Surrogate-model predictions

low quartz (silicon(IV) oxide), Be_Si–Sn_Si pair | ML-estimated HSE06 | binding energy (positive if they attract) (Be_Si(-1) + Sn_Si(0) → Be_Si–Sn_Si(-1)) 0.4 eV
rhombohedral LaAlO3 in R-3c, Fe on La's site next to Ni on Al's site | surrogate HSE06 | binding energy (positive if they attract) (Fermi level at the conduction band's bottom) -0.05 eV
4H-SiC in P63mc, B on C's site next to Fe on C's site | estimated HSE06 | binding energy (positive if they attract) (B_C(-1) + Fe_C(0) → B_C–Fe_C(-1)) 0.38 eV
rock-salt magnesium monoxide, Y_Mg–H_i pair | ML-HSE06 | binding energy (positive if they attract) (Y_Mg(+1) + H_i(-1) → Y_Mg–H_i(0)) 1.06 eV
wurtzite gallium mononitride in P63mc, F_N–V_N pair | ML-predicted HSE06 | binding energy (positive if they attract) (F_N(0) + v_N(0) → F_N–v_N(0)) 0.84 eV
zinc-blende InP in F-43m, As on In's site next to interstitial K | estimated HSE06 | binding energy (positive if they attract) (As_In(0) + K_i(+1) → As_In–K_i(+1)) 0.43 eV
germanium-I, Pt_Ge–Be_i pair | estimated HSE06 | binding energy (positive if they attract) (Pt_Ge(-1) + Be_i(+2) → Pt_Ge–Be_i(+1)) 1.16 eV
m-hafnium(IV) oxide, Lu_Hf–O_i pair | ML-estimated HSE06 | binding energy (positive if they attract) (Lu_Hf(0) + O_i(+2) → Lu_Hf–O_i(+2)) 0.68 eV